Surrogate-model predictions for possibly hypothetical materials (not first-principles results):

Within ML-hybrid DFT (HSE06), tetragonal nickel rhodite is found to have an electronic part of the relative permittivity (εel) of 6.2.

the In₀.₁₈₇₅Al₀.₈₁₂₅As–In₀.₁₈₇₅Al₀.₀₆₂₅Ga₀.₇₅As heterointerface on InAs₀.₃₇₅P₀.₆₂₅(001) was studied in ML-HSE06 with spin–orbit coupling (remark: this method failed a lab check), where its conduction band offset of In₀.₁₈₇₅Al₀.₀₆₂₅Ga₀.₇₅As with respect to In₀.₁₈₇₅Al₀.₈₁₂₅As equals -0.6 eV.